Machine-learning estimates, not calculations

surrogate r2SCAN+rVV10 gives a SrS (100)/cubic ZrO2 (111) junction a work of separation of 0.6 J/m².

surrogate r2SCAN+rVV10 predicts that P63/mmc Pt2B(10-10) on I-42d AgAlSe2(103) (remark: this method failed a lab check: work of separation) has a work of separation of 1.5 J/m².